Properties predicted by machine learning for possibly hypothetical materials (not first-principles results):

crystal; symmetry; functional; remark; highest zone-center phonon frequency [cm⁻¹]
orthorhombic Cu3Sc; Cmcm; ML-r²SCAN; without LO-TO splitting; 261
S3Bi7O13I; F-43c; ML-r2SCAN+U; without LO-TO splitting; 970
rhombohedral CaGe2P2; R-3m; ML-r2SCAN+rVV10; without LO-TO splitting; 340
CsZnMnF6; Imma; ML-r2SCAN+U; without LO-TO splitting; 599